Compound; Theory; Remark; Ideal work of separation [J/m2]
Sb(0001) on Ta-ended Ta2AlC(0001) (211 MAX structure); ML-r²SCAN+rVV10; this method failed a lab check; 2.11